* B₂Nb₃Mo₃O₁₂ in Pmm2, #25: ML-DFT (r2SCAN) bulk modulus 208 GPa
* MgAl₂GeN₄ in Pna2₁, #33: ML-DFT (r2SCAN) E_form -1.2 eV per atom
* GaAs₀.₉₃₇₅P₀.₀₆₂₅/Ga₀.₆₈₇₅Al₀.₃₁₂₅Sb heterostructure (substrate: GaAs₀.₈₁₂₅P₀.₁₈₇₅(001)): ML-HSE06 with spin–orbit coupling (remark: this method failed a lab check) barrier height for holes going from the first layer to the second layer -1.1 eV
* scandium titanium oxide Sc₄Ti₃O₁₂ in R-3, #148: ML-DFT (r2SCAN) hole mass 2.7 m0
* RhAuZn₂ intermetallic in P4/mmm, #123, (100)-oriented surface: ML-DFT (r2SCAN) electron work function 4.3 eV
* NaTaO3/LaGa0.25Sc0.75O3 on Ba0.5Sr0.5TiO3(001): an ML model of a dielectric-dependent hybrid with spin–orbit coupling (remark: this method failed a lab check) barrier height for electrons going from the first layer to the second layer 2.4 eV
* Rh(001)/LaAlO₃(11−20) stack: ML-r²SCAN+rVV10 (remark: this method failed a lab check) work of interfacial separation per unit area 1.7 J m-2
* Rb3NiO2 in P41212, Rb on Ni's site: ML-r²SCAN with HSE06 band edges (remark: further charges may be stable) transition level ε(0/−) measured from the VBM 1.7 eV